Learned estimates of DFT results for materials that may not exist (not simulated directly):

Crystal	Theory	Remark	Static dielectric constant
Ga₁₉Ge₁₉Se₆₂ glass	ML-r²SCAN	a learned potential made the glass	11
As₃₀S₈Se₅₆Zr₆ glass	ML-r²SCAN	a learned potential made the glass	12
AlCaOxNy glass (Al:Ca = 83:17, O:N = 88:12)	ML-r²SCAN	a learned potential made the glass	9
amorphous Ge26Se44Te30	ML-r²SCAN	a learned potential made the glass	13
Si₀.₆₁Ca₀.₁₇Mg₀.₁₄Ti₀.₀₈O₁.₆₉ glass	ML-r²SCAN	a learned potential made the glass	7.1
Ca₀.₇₆B₀.₁₃Si₀.₁₁O₁.₁₇₅ glass	ML-r²SCAN	a learned potential made the glass	12
amorphous Sb52Zn31In17 oxide	ML-r²SCAN	a learned potential made the glass	15
amorphous Zr39Si6Zn16S39	ML-r²SCAN	a learned potential made the glass	20